These calculated values have been blurred a little, so none is exact

approximate HSE predicts that a complex of Hf-site W and the O self-interstitial in monoclinic hafnium oxide has a binding energy (positive if they attract) (W_Hf(+2) + O_i(+1) → W_Hf–O_i(+3)) of -0.7 eV.